1. SrTi$_{3}$(BO$_{3}$)$_{4}$ (C2, No. 5): ML-r²SCAN+U shifted to the HSE06 gap estimated blueshift of the absorption onset from the bandgap 0.045 eV
2. Cs$_{6}$Na$_{3}$Ac$_{2}$TlBr$_{12}$ (P2/m, No. 10): ML-r²SCAN shifted to the HSE06 gap + spin-orbit coupling estimated blueshift of the absorption onset from the bandgap 0.200 eV
3. CsTlGeOS$_{2}$ (C2/m, No. 12): ML-r²SCAN+rVV10 shifted to the HSE06 gap estimated blueshift of the absorption onset from the bandgap 0.211 eV
4. CaAl2Si2O8 (P-1): ML-r²SCAN shifted to the HSE06 gap estimated blueshift of the absorption onset from the bandgap 0.780 eV
5. Y$_{7}$GaSe$_{12}$ (C2/c, No. 15): ML-r²SCAN shifted to the HSE06 gap estimated blueshift of the absorption onset from the bandgap 0.266 eV
6. SrP2S4 (Cc): ML-r²SCAN+rVV10 shifted to the HSE06 gap estimated blueshift of the absorption onset from the bandgap 0.131 eV
7. Si$_{2}$CeO$_{5}$ (P4/mmm, No. 123): ML-r²SCAN shifted to the HSE06 gap + spin-orbit coupling estimated blueshift of the absorption onset from the bandgap 0.270 eV
8. Rb$_{3}$Sr$_{2}$Br$_{3}$Cl$_{4}$ (Immm, No. 71): ML-r²SCAN+rVV10 shifted to the HSE06 gap estimated blueshift of the absorption onset from the bandgap 0.118 eV
9. Li$_{2}$Sc$_{2}$ZrS$_{6}$ (P$\bar{3}$1m, No. 162): ML-r²SCAN shifted to the HSE06 gap estimated blueshift of the absorption onset from the bandgap 0.844 eV
10. Rb3BO3 (Pbam): ML-r²SCAN shifted to the HSE06 gap estimated blueshift of the absorption onset from the bandgap 1.040 eV
11. Ga$_{2}$SbAs (Pmn2$_{1}$, No. 31): ML-r²SCAN shifted to the HSE06 gap estimated blueshift of the absorption onset from the bandgap 0.121 eV
12. BaSrCa$_{2}$O$_{4}$ (P2/m, No. 10): ML-r²SCAN+rVV10 shifted to the HSE06 gap estimated blueshift of the absorption onset from the bandgap 0.343 eV
13. CdSiO$_{3}$ (R$\bar{3}$c, No. 167): ML-r²SCAN shifted to the HSE06 gap estimated blueshift of the absorption onset from the bandgap 0.879 eV
14. Rb$_{5}$CsI$_{6}$ (C2/m, No. 12): ML-r²SCAN+rVV10 shifted to the HSE06 gap estimated blueshift of the absorption onset from the bandgap 0.013 eV
15. RbEu(CO$_{3}$)$_{2}$ (C2/c, No. 15): ML-r²SCAN shifted to the HSE06 gap estimated blueshift of the absorption onset from the bandgap 0.058 eV
16. AmYS$_{3}$ (Cmcm, No. 63): ML-r²SCAN shifted to the HSE06 gap estimated blueshift of the absorption onset from the bandgap 0.144 eV
17. Sr3O2(SO4) (Cmc21): ML-r²SCAN shifted to the HSE06 gap estimated blueshift of the absorption onset from the bandgap 0.445 eV
18. CsSrBrAt$_{2}$ (P4/mbm, No. 127): ML-r²SCAN+rVV10 shifted to the HSE06 gap estimated blueshift of the absorption onset from the bandgap 0.139 eV
19. LiAgIn$_{2}$Te$_{4}$ (I$\bar{4}$, No. 82): ML-r²SCAN shifted to the HSE06 gap estimated blueshift of the absorption onset from the bandgap 0.058 eV
20. InGa$_{2}$AlO$_{6}$ (P2/m, No. 10): ML-r²SCAN shifted to the HSE06 gap estimated blueshift of the absorption onset from the bandgap 0.174 eV
21. Rh$_{3}$CrO$_{6}$ (P1, No. 1): ML-r²SCAN+U shifted to the HSE06 gap estimated blueshift of the absorption onset from the bandgap 0.138 eV
22. PbMgOSe (Pm, No. 6): ML-r²SCAN shifted to the HSE06 gap estimated blueshift of the absorption onset from the bandgap 0.309 eV
23. C11H9F3SbCa (P-1): ML-r²SCAN+rVV10 shifted to the HSE06 gap estimated blueshift of the absorption onset from the bandgap 0.084 eV
24. Sr3Fe2Si4O14 (C2): ML-r²SCAN+U shifted to the HSE06 gap estimated blueshift of the absorption onset from the bandgap 0.082 eV
25. Ge$_{8}$H$_{19}$ClTlN (P$\bar{1}$, No. 2): ML-r²SCAN+rVV10 shifted to the HSE06 gap estimated blueshift of the absorption onset from the bandgap 0.121 eV
26. Cs$_{3}$ZrO$_{4}$ (Imm2, No. 44): ML-r²SCAN+U shifted to the HSE06 gap estimated blueshift of the absorption onset from the bandgap 0.256 eV
27. Cs$_{3}$Ac$_{3}$Zr$_{2}$Si$_{3}$O$_{16}$ (P2$_{1}$2$_{1}$2$_{1}$, No. 19): ML-r²SCAN+U shifted to the HSE06 gap estimated blueshift of the absorption onset from the bandgap 0.292 eV
28. Ba$_{5}$Te$_{4}$Se (Immm, No. 71): ML-r²SCAN+rVV10 shifted to the HSE06 gap estimated blueshift of the absorption onset from the bandgap 0.347 eV
29. Na$_{3}$BiSn$_{2}$S$_{6}$ (C2/m, No. 12): ML-r²SCAN shifted to the HSE06 gap estimated blueshift of the absorption onset from the bandgap 0.534 eV
30. Ba$_{2}$YAlSe$_{5}$ (Cmc2$_{1}$, No. 36): ML-r²SCAN+rVV10 shifted to the HSE06 gap estimated blueshift of the absorption onset from the bandgap 0.364 eV
31. NaRh2SIO2 (Cm): ML-r²SCAN+rVV10 shifted to the HSE06 gap estimated blueshift of the absorption onset from the bandgap 0.255 eV
32. Cu5ReSi2O11 (Cc): ML-r²SCAN+U shifted to the HSE06 gap estimated blueshift of the absorption onset from the bandgap 0.048 eV